ML estimates for known or invented materials (not simulated directly):

| Compound | Functional | Remark | Electron barrier from In0.5Al0.5As0.5625Sb0.4375 into InAs0.875Sb0.125 [eV] |
|---|---|---|---|
| interface of In0.5Al0.5As0.5625Sb0.4375 with InSb0.125As0.875 on GaSb(001) | ML-HSE06 with spin–orbit coupling | this method failed a lab check | -0.83 |